Estimates from a network trained on simulations for possibly hypothetical materials (not first-principles results)

ML-hybrid DFT (HSE06) gives Eu12Y12Nb2O37F8 [P1] a predicted electronic band gap of 2.89 eV.
ML-hybrid DFT (HSE06) predicts that Mn$_6$NiMg$_7$O$_{14}$ [P4mm] has a predicted electronic band gap of 3.31 eV.
ML-hybrid DFT (HSE06) predicts that Pd$_2$AgCu$_3$In$_6$Mg [C2/m] has a predicted electronic band gap of 0.00 eV.
ML-hybrid DFT (HSE06) predicts that Sn$_3$AsPbSe$_4$S$_7$ [P1] has a predicted electronic band gap of 0.92 eV.
ML-hybrid DFT (HSE06) predicts that Sn$_5$Rb$_4$S$_{12}$ [I2$_1$3] has a predicted electronic band gap of 2.70 eV.
ML-hybrid DFT (HSE06) predicts that Hf$_9$Te$_8$Se$_4$ [Cm] has a predicted electronic band gap of 0.00 eV.
ML-hybrid DFT (HSE06) gives Sb$_2$OS$_2$ [C2/m] a predicted electronic band gap of 1.92 eV.
ML-DD-r²SCANH with spin-orbit coupling predicts that In$_2$SiSe$_3$S$_2$ [P$\bar{4}$2m] has a predicted electronic band gap of 2.48 eV.
ML-hybrid DFT (HSE06) gives C$_4$H$_3$N$_5$ [P2$_1$/c] a predicted electronic band gap of 4.12 eV.
ML-hybrid DFT (HSE06) predicts that SrCs$_2$Br$_4$F$_2$ [P2$_1$/c] has a predicted electronic band gap of 3.47 eV.
ML-hybrid DFT (HSE06) predicts that Yb4OF6 [I-42d] has a predicted electronic band gap of 1.67 eV.
ML-hybrid DFT (HSE06) gives MnCrLi$_3$O$_5$ [C2/m] a predicted electronic band gap of 3.24 eV.
ML-hybrid DFT (HSE06) predicts that GaYRb$_2$Si$_4$O$_{12}$ [C2/c] has a predicted electronic band gap of 6.28 eV.
ML-hybrid DFT (HSE06) gives MgBe2Fe2O6 [I4mm] a predicted electronic band gap of 3.05 eV.
ML-hybrid DFT (HSE06) gives MnCuCa$_2$O$_3$S [P4/nmm] a predicted electronic band gap of 0.74 eV.
ML-hybrid DFT (HSE06) predicts that TiCuCsSe$_3$ [C222] has a predicted electronic band gap of 1.73 eV.